Compound; Symmetry; Method; Result
Ni2Ba3C2; Pbcm; ML-r2SCAN; resistivity scaling figure of merit ρλ for the best axis 16.3 ×10⁻¹⁶ Ω m²
Th3U3Sb4; C2; ML-r2SCAN; DOS(EF) 0.78 per eV per atom